A fitted model's guesses for materials that may not exist (not calculations):

With ML-r2SCAN shifted to the HSE06 gap + SOC, we obtain for Pb2Bi2O5 in P-3m1 a refractive index at 589 nm of 2.86.
With ML-r²SCAN, we obtain for Hf3Mg2ScIn3Au3 in C2/m a permittivity at 633 nm (ε2) of 22.1.
Calculations on nickel pyrophosphate in Fdd2 with ML-r2SCAN+U yield a Young's modulus of 153 GPa.
With ML-r2SCAN+rVV10, we obtain for NaLiBe2Br6 in C2/c a distance to the next conduction band of 0.57 eV.
With ML-r2SCAN+U, we obtain for Mn3(PO4)2 in P21/c a highest phonon frequency of 1168 cm-1.
With ML-r²SCAN, we obtain for BaLaIn4 in Pmma an interband ε2 (2 eV) of 22.3.
With ML-r²SCAN, we obtain for V4NiPt3S12 in I-4 a Curie Weiss temperature of 97 K.
With ML-r2SCAN+U, we obtain for YCr3Sb2Pb4O16 in P21/c (at 300 K) an isochoric heat capacity of 2.61 MJ/(m³ K).
With ML-r2SCAN + SOC, we obtain for Na2HfSe3 in C2/m a valence spin splitting of 0.00 meV.
With ML-r²SCAN, we obtain for Yb2ThAl5Zn10 in P-1 a resistivity times mean free path along best axis of 17.6 ×10⁻¹⁶ Ω m².
Calculations on Ni9CuAl2 in P4/mmm with ML-r²SCAN yield an interband ε2 (0.5 eV) of 80.
With ML-r2SCAN+rVV10 with HSE06 band edges, we obtain for the Fm-3m Co(110)/I-42m NiSi3P4(100) contact (remark: this method failed a lab check) a hole barrier of 0.38 eV.
With ML-r²SCAN, we obtain for YSc4Al5 in P4/mmm a lowest plasma frequency of 2.64 eV.
Calculations on Na2PtH4 in I4/mmm with ML-r²SCAN yield a highest polar longitudinal frequency of 1966 cm-1.
With ML-r²SCAN, we obtain for Y2PtSnO6 in P2_1/c an elastic constant (C66) of 80.3 GPa.
With ML-r²SCAN, we obtain for Ta4Cu2CN in P-3m1 an interband ε2 (1.5 eV) of 25.9.